Machine-learning estimates, not calculations

formula & method & remark & work of separation W$_{sep}$ [J/m²] \\
\hline
Y$_2$Ge$_2$O$_7$ (001) (P4$_3$2$_1$2)/SrS (100) (Fm$\bar{3}$m) junction & estimated r2SCAN+rVV10 & - & 0.66 \\
Ca (111) deposited on ZnWO$_4$ (010) & estimated r2SCAN+rVV10 & this method failed a lab check: a work of adhesion's change between two substrates & 1.88 \\